Surrogate-model predictions

## monoclinic hafnium oxide, Na_Hf–Mo_Hf complex
estimated HSE06 results
remark: shallow levels aren't counted
(3-/4-) charge transition level above the VBM: 5.32 eV

## c-indium oxide, Co_i–Mo_In complex
surrogate HSE06 results
remark: shallow levels aren't counted
(5+/4+) charge transition level above the VBM: 0.88 eV